Machine-learning estimates, not calculations

| crystal | symmetry | case | theory | result |
|---|---|---|---|---|
| SiC | P63mc | hydrogen hopping via vacancies, 4H, on Si's site, paired with a vacancy of Si, charge +1 | surrogate r2SCAN | migration barrier 3.89 eV |
| Al2O3 | - | Cr_i [0], corundum | ML-predicted HSE06 | energy barrier for diffusion (excluding formation) 3.13 eV |
| HfO2 | Pca21 | Hf-site B with an adjacent Hf vacancy in the -5 charge state, polar orthorhombic | ML-estimated HSE06 | kinetic barrier to long-range diffusion 2.41 eV |
| bixbyite In2O3 | - | H on interstitial sites in charge state +1 | estimated r2SCAN | energy barrier for diffusion (excluding formation) 0.93 eV |
| tetragonal ZrO2 | - | Ge(i) [+4] | estimated HSE06 | migration barrier 2.3 eV |